Q: What does ML-r2SCAN meta-GGA give for Li2PtS3 (C2/m, #12)?
A: The splitting between the lowest and second-lowest conduction bands is 0.3 eV.

Task: estimate the ML-r2SCAN meta-GGA result for Rb12Ba2Hf3ScTaO18 (C2/c, #15).
Answer: splitting between the lowest and second-lowest conduction bands 0.4 eV

Task: estimate the ML-r2SCAN meta-GGA result for Cs3KLaF8 (P3, #143).
Answer: splitting between the lowest and second-lowest conduction bands 2.0 eV

Q: What does ML-r2SCAN meta-GGA give for α-Ba2ZrF8?
A: The splitting between the lowest and second-lowest conduction bands is 0.0 eV.

Q: What does ML-r2SCAN+rVV10 give for Cs2TeI4Cl2 (I4/mmm, #139)?
A: The splitting between the lowest and second-lowest conduction bands is 1.0 eV.

Q: What does ML-r2SCAN meta-GGA give for SrAc2Sc2O7 (I4/mmm)?
A: The splitting between the lowest and second-lowest conduction bands is 0.2 eV.

Q: What does ML-r2SCAN+rVV10 give for Ba2SnCl6 (P-31m, #162)?
A: The splitting between the lowest and second-lowest conduction bands is 0.4 eV.

Q: What does ML-r2SCAN+rVV10 give for BaHgSe2 (Pnma)?
A: The splitting between the lowest and second-lowest conduction bands is 0.2 eV.

Q: What does ML-r2SCAN+rVV10 give for SrTa2Se6 (P-31m, #162)?
A: The splitting between the lowest and second-lowest conduction bands is 0.1 eV.

Q: What does ML-r2SCAN+rVV10 give for Na3AmCl6 (R3, #146)?
A: The splitting between the lowest and second-lowest conduction bands is 3.7 eV.

Q: What does ML-r2SCAN meta-GGA give for Cs3Ga3SiO8 (P-4m2, #115)?
A: The splitting between the lowest and second-lowest conduction bands is 1.6 eV.

Q: What does ML-r2SCAN meta-GGA give for BeZnSi2As4 (I-4, #82)?
A: The splitting between the lowest and second-lowest conduction bands is 0.1 eV.

Q: What does ML-r2SCAN+rVV10 give for NaCdTlS2 (R-3m, #166)?
A: The splitting between the lowest and second-lowest conduction bands is 0.9 eV.

Task: estimate the ML-r2SCAN+rVV10 result for C10H12IN5S3 (P21, #4).
Answer: splitting between the lowest and second-lowest conduction bands 0.0 eV

Task: estimate the ML-r2SCAN+rVV10 result for Fr5AuO2Te (I4/mmm).
Answer: splitting between the lowest and second-lowest conduction bands 1.2 eV

Q: What does ML-r2SCAN meta-GGA give for TlAg2AlF6 (R-3, #148)?
A: The splitting between the lowest and second-lowest conduction bands is 2.2 eV.

Q: What does ML-r2SCAN meta-GGA give for Na5Ge3WCl3O10 (P21/m, #11)?
A: The splitting between the lowest and second-lowest conduction bands is 0.0 eV.

Q: What does ML-r2SCAN meta-GGA give for ScIn7B8O24 (P-1)?
A: The splitting between the lowest and second-lowest conduction bands is 1.7 eV.

Q: What does ML-r2SCAN+rVV10 give for Si15H10SbBrF2N2 (P-1)?
A: The splitting between the lowest and second-lowest conduction bands is 0.1 eV.

Task: estimate the ML-r2SCAN meta-GGA result for SrWON2 (Pmc21, #26).
Answer: splitting between the lowest and second-lowest conduction bands 0.2 eV

Q: What does ML-r2SCAN+rVV10 give for Cs3Mg2PaO6 (C2/m, #12)?
A: The splitting between the lowest and second-lowest conduction bands is 0.4 eV.

Q: What does ML-r2SCAN meta-GGA give for Ca3WN4 (Pmn21, #31)?
A: The splitting between the lowest and second-lowest conduction bands is 0.0 eV.

Task: estimate the ML-r2SCAN+rVV10 result for NaTl2PaSe4 (P2/m, #10).
Answer: splitting between the lowest and second-lowest conduction bands 0.1 eV

Q: What does ML-r2SCAN meta-GGA give for Na4Hf5O12 (P41, #76)?
A: The splitting between the lowest and second-lowest conduction bands is 0.3 eV.

Task: estimate the ML-r2SCAN+rVV10 result for C6H3ClF5N (P-1, #2).
Answer: splitting between the lowest and second-lowest conduction bands 0.1 eV

Task: estimate the ML-r2SCAN meta-GGA result for Ba3Y8ZnO16 (P-4m2, #115).
Answer: splitting between the lowest and second-lowest conduction bands 0.3 eV

Q: What does ML-r2SCAN+rVV10 give for SnH13Pb12N5O4 (P1, #1)?
A: The splitting between the lowest and second-lowest conduction bands is 0.4 eV.

Task: estimate the ML-r2SCAN meta-GGA result for CsKCdF4 (I4mm).
Answer: splitting between the lowest and second-lowest conduction bands 2.4 eV

Task: estimate the ML-r2SCAN meta-GGA result for CuMgBeAlS4 (Pc, #7).
Answer: splitting between the lowest and second-lowest conduction bands 0.2 eV

Task: estimate the ML-r2SCAN+rVV10 result for RbInBrCl (R3m).
Answer: splitting between the lowest and second-lowest conduction bands 1.4 eV

Q: What does ML-r2SCAN+rVV10 give for HfHSeI (R3m, #160)?
A: The splitting between the lowest and second-lowest conduction bands is 0.5 eV.

Task: estimate the ML-r2SCAN+rVV10 result for K2AgYBr6 (C2/m).
Answer: splitting between the lowest and second-lowest conduction bands 0.4 eV